Surrogate-model predictions for possibly hypothetical materials.

When Au1 Ba2 Cu3 Na4 in P-4m2 is calculated with ML-r²SCAN, the elastic constant (C66) is 11 GPa.
We ran ML-r²SCAN on Mn1 P5 Sc4 in I4/m and found that its elastic constant (C66) is 69 GPa.